{"compound": "HfSn3O8", "space_group": "P2/m", "method": "ML-r2SCAN, quasi-harmonic to first order", "αV/3 at 300 K (r2SCAN) [10⁻⁶/K]": 3.3}
{"compound": "Sr6Y2RuO12", "space_group": "C2/m", "method": "ML-hybrid DFT (HSE06)", "predicted band gap [eV]": 0.80}
{"compound": "Ca2Ga2S5", "space_group": "P-3m1", "method": "ML-r2SCAN+rVV10", "B0 [GPa]": 42.5}
{"compound": "Si0.24Se0.35S0.41 glass", "method": "ML-r2SCAN with HSE06's shift", "remark": "a learned potential made the glass; this method failed a lab check", "predicted Tauc gap [eV]": 2.39}